Surrogate-model predictions

Within ML-estimated HSE06, the first-neighbour pair formed by Mn at a site normally held by Si and a single Si atom replacing C in 4H-SiC [P63mc] (remark: shallow levels aren't counted) is found to have a transition level for +2/+1 relative to the VBM of 0.57 eV.
Br on O's site next to Y on Hf's site in HfZrO4 [Pc] (an ordered alloy) was studied in ML-HSE06 (remark: shallow levels aren't counted), where its +2/0 level, VBM-referenced equals 0.99 eV.
A single Fe interstitial in the first coordination shell of Sc occupying one W site in 2H-WSe2 [P63/mmc] was studied in surrogate HSE06 (remark: shallow levels aren't counted), where its 0/-1 ionization level above the VBM equals 1.04 eV.
Within ML-HSE06, Mo in place of one Hf atom next to S on the O site in ferroelectric orthorhombic HfO2 (remark: shallow levels aren't counted) is found to have a -1/-2 charge-state transition energy above the VBM of 4.96 eV.